Formula, Space group, Theory, ρ·λ [×10⁻¹⁶ Ω m²]
W₃Ti₂Mg, "P4/mmm, tetragonal", ML-r2SCAN, 8.9
AlZrMg, "Amm2, orthorhombic", ML-r2SCAN, 22.3
AgNi₂Fe₂, "Cmmm, orthorhombic", ML-r2SCAN, 9.1
Ag₈Nb₃Zr₃La₂O₃, "I4̄2m, tetragonal", ML-r2SCAN, 28.0
GaNi₅Fe₂, "P4/mmm, tetragonal", ML-r2SCAN, 10.4
Zn₁₁MnHf, "C2/m, monoclinic", ML-r2SCAN, 26.0
Ag₄CaAs₃, "P4/mmm, tetragonal", ML-r2SCAN, 24.3
Sb₈As₃Se₄Te, "R3̄m, rhombohedral", ML-r2SCAN+rVV10, 28.4